Learned estimates of DFT results (not first-principles results).

[ML-r2SCAN meta-GGA] AlCd–a-ZrO2 interface, with 2 O/nm² at the interface (remark: a learned potential made the glass): unrelaxed work of adhesion = 2.62 J/m^2